# Values estimated by a neural network for materials that may not exist (not simulated directly)

ML-r²SCAN run on SrB6AsP13(01-12) surface [P3m1, trigonal], from the bulk band edges finished: ionization energy = 5.08 eV
ML-HSE run on B3As2P(01-18) surface [R-3c, rhombohedral], from the bulk band edges finished: ionization energy = 5.25 eV